Estimated by a model fitted to DFT

| formula | method | remark | work of separation [J/m²] |
|---|---|---|---|
| film of α-V2C(010) on hexagonal Cr2AlC(0001) | surrogate r²SCAN+rVV10 | - | 5.33 |
| film of rhombohedral B13C2(01-12) on mullite-type Bi2Al4O9(010) | surrogate r²SCAN+rVV10 | this method failed a lab check: work of separation | 1.17 |
| film of orthorhombic Y3Ge4(001) on hcp Er(10-10) | surrogate r²SCAN+rVV10 | - | 2.74 |
| film of hexagonal TaB2(10-11) on NiAs-type RhTe(10-11) | surrogate r²SCAN+rVV10 | - | 2.51 |
| film of trigonal SrMg2As2(0001) on cubic AgCl(100) | surrogate r²SCAN+rVV10 | - | 1.07 |
| film of cubic Ca(111) on AlB2-type YSi2(11-20) | surrogate r²SCAN+rVV10 | - | 1.81 |
| CuZn(110)/Sr-terminated SrHfO3(101) stack | surrogate r²SCAN+rVV10 | this method failed a lab check: a work of adhesion's change between two substrates | 1.05 |
| film of tetragonal MoO2(100) on orthorhombic PbO(100) | surrogate r²SCAN+rVV10 | this method failed a lab check: work of separation | 0.5 |